compound, space group, method, E_f [eV atom⁻¹]
CrIr2Al, P4/mmm, ML-r2SCAN meta-GGA, -0.62
Cr5YO4, P-3m1, ML-r2SCAN meta-GGA, -1.74
Mo2InTa4Hf2C5, F-43m, ML-r2SCAN meta-GGA, -0.57
Bi4SeS5, I41, ML-r²SCAN+rVV10, -0.39
Mo4Na4KCs7F24, Amm2, ML-r²SCAN+U, -2.99
Rh2Pt2ScLi, P6/mmm, ML-DFT (PBEsol), -0.62
LaMgCu2IrPt2, P-42m, ML-r2SCAN meta-GGA, -0.55
Al11GaMg17, Cm, ML-r2SCAN meta-GGA, -0.01
Mg6AgGa2, P-3m1, ML-r2SCAN meta-GGA, -0.09
Fe2AsPO8, Cmm2, ML-r²SCAN+U, -1.84
Al6AuPd5, Cmmm, ML-r2SCAN meta-GGA, -0.79
silicocarnotite-type Y2Ca3Si3O12, -, ML-r2SCAN meta-GGA, -3.47